Learned estimates of DFT results

crystal  space group  theory  cell volume per atom [A^3/atom]
BeCaN  R3m  ML-r2SCAN+rVV10  14.1
Sr$_2$SiGeBRu$_2$  C2/m  ML-r2SCAN  20.7
Cs2LiScF6  Fm-3m  ML-r2SCAN  15.8
CsAl$_2$GaSb$_2$Te$_2$  I-4m2  ML-r2SCAN+rVV10  32.8
Hf$_2$TaCo$_2$  Immm  ML-r2SCAN  16.3
Lu$_2$BiO$_2$  I4/mmm  ML-r2SCAN  19.0
Ca$_6$IrFe$_6$Au  R-3  ML-r2SCAN  22.2
Li$_2$NiV$_2$O$_7$  P2$_1$2$_1$2  ML-r2SCAN+U  10.9
SrRhTe  C2/m  ML-r2SCAN  27.1
ScAcO$_2$Te  P3m1  ML-r2SCAN+rVV10  20.0
Rb$_2$YZr$_2$N$_4$  R-3m  ML-r2SCAN  17.3
LuAlH$_6$  R-3m  ML-r2SCAN+rVV10  8.50